These notes report only estimates from a machine-learned model of what the named methods would give, not calculations or measurements. Some random noise has been added.

If ML-predicted r2SCAN is used for a single Pd interstitial at the interface that Ge(001) forms with HfSi2 (C49) (remark: an idealized interface), the resulting dopant segregation energy is -2.9 eV.
The ML-predicted HSE06 number for the defect binding energy (pair and separate parts all uncharged, positive means bound) of vanadium substituting for Si paired with the Li_Si substitutional defect at nearest-neighbour distance in silicon is 3.2 eV.
Estimated binding energy (drop in energy from two distant neutral defects to one neutral pair) for a complex of vanadium occupying one Mo site and Ge substituting for Mo at nearest-neighbour separation in monolayer MoS2 (ML-predicted HSE06): 0.9 eV.
When the Cl-on-O substitution paired with an interstitial Na atom at nearest-neighbour distance in LaAlO3 (R-3c) is treated with ML-predicted HSE06, the neutral-pair binding energy is about 0.12 eV.
Our ML-predicted HSE06 estimate of the attachment energy (one extra neutral interstitial joining a neutral cluster, positive if bound) for the complex formed when the B interstitial joins a single Al2V defect in silicon is about 5.3 eV.
Turning to the Pt interstitial at the Si(110) face beneath a layer of NbH2 (remark: an idealized interface), the ML-predicted r2SCAN interfacial segregation energy (energy at the preferred interface site, taking the semiconductor interior as zero) amounts to -2.62 eV.
The value we adopt for the ML-predicted HSE06 capture energy (drop in energy on adding one neutral interstitial to the neutral cluster) of Si containing one N atom in an interstitial position attached to the Ge3V cluster is 3.7 eV.
Turning to an interstitial Fe atom at the interface of Si(110) with an overlayer of Lu (remark: an idealized interface), the ML-predicted r2SCAN interface segregation energy (lowest-energy interface site minus semiconductor bulk site) amounts to about -3.7 eV.
The ML-predicted r2SCAN prediction for the solute segregation energy (energy with the dopant at its preferred interface site less that with it in the semiconductor) of the Pd interstitial placed at the Yb-on-Si(001) interface (remark: an idealized interface) is -2.8 eV.
